Machine-learning estimates, not calculations

## monoclinic HfO₂ (No. 14), nearest-neighbor As(O)–Al(Hf) pair
estimated HSE06 hybrid DFT results
remark: shallow levels aren't counted
transition level (+6/+4) above E_v: 0.96 eV

## ZnTe, nearest-neighbor Cuᵢ–O(Te) pair
estimated HSE06 hybrid DFT results
remark: shallow levels aren't counted
transition level (+1/-1) above E_v: 1.87 eV

## 2H-MoS₂ (No. 194), nearest-neighbor Y(Mo)–Si(Mo) pair
ML-estimated HSE06 hybrid DFT results
binding energy of the complex (Si(Mo)⁻¹ + Y(Mo)⁻¹ -> (Si(Mo)–Y(Mo))⁻², positive means attraction): 0.36 eV

## quartz (SiO₂) (No. 154), nearest-neighbor Vac(Si)–Ca(Si) pair
ML-HSE06 hybrid DFT results
remark: shallow levels aren't counted
acceptor level (0/-1) above E_v: 2.95 eV